Compound  Symmetry  Theory  Remark  Result
amorphous SiO2/HfO2 with an oxide layer of 75% Th and 25% Pm  -  ML-DFT-r2SCAN  a learned potential made the glass; this method failed a lab check; the HfO2 is largely crystalline  Vth shift -0.420 V
CdZrTa2O8  C2/c, #15  ML-DFT-HSE06  -  E_form -2.85 eV per atom
cobalt aluminide (110)/Ti-terminated Ti2SC(0001)  -  ML-r2SCAN+rVV10  this method failed a lab check  separation work 4.49 J m-2
CuAu(101)/Si-terminated trivanadium silicide (111)  -  ML-r2SCAN+rVV10  this method failed a lab check  separation work 3.08 J m-2